Estimated by a model fitted to DFT

surrogate HSE06 predicts that a C–W defect pair (C(O)–W(Zr)) in baddeleyite (zirconia) has a binding energy of the complex for (C(O)-W(Zr))^× formed from C(O)′′ + W(Zr)^•• (energy released on pairing) of 2.79 eV.
estimated HSE06 gives an I–S defect pair (I(N)–S(N)) in cubic boron nitride (remark: shallow levels aren't counted) a trap level E_t − E_v (+3/+1) of 4.14 eV.
ML-predicted HSE06 gives Al on Si's site next to Na on Si's site in alpha-quartz SiO2 (space group P3221) (remark: shallow levels aren't counted) a trap level E_t − E_v (-3/-4) of 5.18 eV.
surrogate HSE06 predicts that Fe on Al's site next to interstitial Be in alpha-Al2O3 (space group R-3c) (remark: shallow levels aren't counted) has a trap level E_t − E_v (0/-1) of 6.44 eV.
ML-estimated HSE06 predicts that a Te–Cl defect pair (Te(As)–Cl(i)) in CuAu-type InGaAs2 (compositionally ordered alloy) has a binding energy of the complex for Fermi energy at the valence band edge (energy released on pairing) of -0.18 eV.
ML-estimated HSE06 gives an Ag–Mn defect pair (Ag(Si)–Mn(i)) in silicon-I a binding energy of the complex for (Ag(Si)-Mn(i))^• formed from Ag(Si)^× + Mn(i)^• (energy released on pairing) of 1.4 eV.
ML-predicted HSE06 gives an Y–Zn defect pair (Y(In)–Zn(In)) in zinc-blende indium phosphide a binding energy of the complex for (Y(In)-Zn(In))′ formed from Y(In)^× + Zn(In)′ (energy released on pairing) of 0.02 eV.
ML-predicted HSE06 gives La on Ga's site next to interstitial Li in wurtzite GaN (space group P63mc) a binding energy of the complex for Fermi energy at mid-gap (energy released on pairing) of 0.19 eV.
ML-predicted r2SCAN predicts that interstitial Zr diffusion in 4H-silicon carbide (charge state +2) has a migration barrier of 2.52 eV.
ML-predicted HSE06 predicts that a Ge–Sc defect pair (Ge(La)–Sc(La)) in hexagonal lanthanum oxide (space group P-3m1, #164) has a binding energy of the complex for (Ge(La)-Sc(La))′ formed from Ge(La)′ + Sc(La)^× (energy released on pairing) of 0.2 eV.
estimated HSE06 predicts that N on P's site next to Sn on Ga's site in zinc-blende GaP (space group F-43m) has a binding energy of the complex for (N(P)-Sn(Ga))′ formed from N(P)^× + Sn(Ga)^• + 2 e⁻ (energy released on pairing) of 0.56 eV.
estimated HSE06 gives a B–Cr defect pair (B(Si)–Cr(i)) in zinc-blende SiGe (space group F-43m, #216) (compositionally ordered alloy) (remark: shallow levels aren't counted) a trap level E_t − E_v (+1/0) of 0.42 eV.
surrogate r2SCAN predicts that interstitial Ag diffusion in zircon-type ZrSiO4 (charge state +2) has a migration barrier of 0.26 eV.
ML-predicted HSE06 gives substitutional fluorine on the oxygen site paired with substitutional manganese on the yttrium site in cubic yttrium sesquioxide (remark: shallow levels aren't counted) a trap depth E_c − E_t (0/-1) of 0.69 eV.
ML-HSE06 gives interstitial C next to interstitial Li in HfZrO4 (space group Pc) (an ordered alloy) a binding energy of the complex for (C(i)-Li(i))^• formed from C(i)^× + Li(i)^• (energy released on pairing) of 0.35 eV.
ML-HSE06 predicts that P on In's site next to S on O's site in bixbyite In2O3 (space group Ia-3) (remark: shallow levels aren't counted) has a trap level E_t − E_v (+2/0) of 2.39 eV.
ML-predicted HSE06 predicts that a Cu–Sc defect pair (Cu(Hf)–Sc(Hf)) in monoclinic hafnium oxide (space group P21/c, #14) has a binding energy of the complex for (Cu(Hf)-Sc(Hf))′′′′ formed from Cu(Hf)′′′ + Sc(Hf)′ (energy released on pairing) of -0.44 eV.
estimated HSE06 gives Sn on Al's site next to Sr on Al's site in zinc-blende AlAs (space group F-43m) a binding energy of the complex for Fermi energy at the conduction band edge (energy released on pairing) of 0.31 eV.
ML-estimated HSE06 predicts that a La–W defect pair (La(Zn)–W(Zn)) in zinc-blende ZnSe (space group F-43m, #216) has a binding energy of the complex for (La(Zn)-W(Zn))^× formed from La(Zn)^• + W(Zn)′ (energy released on pairing) of 0.48 eV.
ML-predicted HSE06 gives Mg on C's site next to interstitial Cl in C (space group Fd-3m) (remark: shallow levels aren't counted) a trap level E_t − E_v (0/-1) of 2.66 eV.
ML-predicted HSE06 predicts that a C–Zr defect pair (C(Mo)–Zr(Mo)) in 2H-molybdenum disulfide (remark: shallow levels aren't counted) has a trap level E_t − E_v (-2/-3) of 1.2 eV.
ML-HSE06 gives a Mo–Sr defect pair (Mo(Si)–Sr(Hf)) in hafnon (hafnium silicate) (remark: shallow levels aren't counted) a trap level E_t − E_v (-1/-2) of 4.42 eV.
ML-predicted HSE06 gives Sn on Al's site next to Zn on Al's site in wurtzite AlN (space group P63mc) a binding energy of the complex for (Sn(Al)-Zn(Al))^× formed from Sn(Al)^• + Zn(Al)′ (energy released on pairing) of 0.59 eV.
ML-predicted r2SCAN predicts that interstitial Mo diffusion in bulk 2H-tungsten disulfide (charge state +4) has a migration barrier of 1.48 eV.